Machine-learning estimates, not calculations

surrogate r2SCAN+rVV10 gives a tetragonal Sn(100)/orthorhombic Y3Ge4(001) stack an ideal work of separation of 1.37 J m-2. surrogate r2SCAN+rVV10 predicts that a hexagonal MoP(10-11)/hexagonal TaSi2(0001) stack has an ideal work of separation of 4.3 J m-2. surrogate r2SCAN+rVV10 predicts that a hexagonal Ti3SiC2(0001)/orthorhombic PbBr2(001) stack (remark: this method failed a lab check: work of separation) has an ideal work of separation of 2.17 J m-2. surrogate r2SCAN+rVV10 predicts that a tetragonal IrO2(101)/orthorhombic AlO2H(100) stack (remark: this method failed a lab check: work of separation) has an ideal work of separation of 2.6 J m-2. surrogate r2SCAN+rVV10 gives P-6m2 MoP(0001) on F-43m GaAs(110) (remark: this method failed a lab check: work of separation) an ideal work of separation of 3.27 J m-2. surrogate r2SCAN+rVV10 predicts that ZrN(001) with an Y(0001) overlayer (remark: this method has passed no lab check, and failed one on pairs that react) has an ideal work of separation of 2.39 J m-2. surrogate r2SCAN+rVV10 gives an orthorhombic ZrGe2(010)/cubic LaNi2(111) stack an ideal work of separation of 2.81 J m-2. surrogate r2SCAN+rVV10 predicts that AgMg(110) on MgWO4(−111) (wolframite structure) (remark: this method failed a lab check: a work of adhesion's change between two substrates) has an ideal work of separation of 0.89 J m-2. surrogate r2SCAN+rVV10 predicts that In(101) on TaN-ended TaN(0001) (ε-TaN structure) (remark: this method has passed no lab check, and failed one on pairs that react) has an ideal work of separation of 1.25 J m-2. surrogate r2SCAN+rVV10 predicts that P63/mmc Ti2GaN(10-11) on Fm-3m YSb(100) has an ideal work of separation of 1.4 J m-2. surrogate r2SCAN+rVV10 predicts that ZnWO4(010) with an Ag(001) overlayer (remark: this method failed a lab check: a work of adhesion's change between two substrates) has an ideal work of separation of 0.69 J m-2. surrogate r2SCAN+rVV10 predicts that a cubic TaN(100)/cubic SiGe(110) stack (remark: this method failed a lab check: work of separation) has an ideal work of separation of 1.98 J m-2. surrogate r2SCAN+rVV10 gives an orthorhombic Ta3S2(010)/cubic LaTe(100) stack an ideal work of separation of 1.22 J m-2. surrogate r2SCAN+rVV10 predicts that a cubic NiSi2(110)/tetragonal Cu2CdSnS4(001) stack (remark: this method failed a lab check: work of separation) has an ideal work of separation of 0.75 J m-2. surrogate r2SCAN+rVV10 predicts that Fm-3m HgPo(100) on I4/mcm SrS2(112) (remark: this method failed a lab check: work of separation) has an ideal work of separation of 0.59 J m-2. surrogate r2SCAN+rVV10 predicts that a tetragonal CuAu(110)/rhombohedral RbErS2(0001) stack (remark: this method failed a lab check: work of separation) has an ideal work of separation of 0.37 J m-2.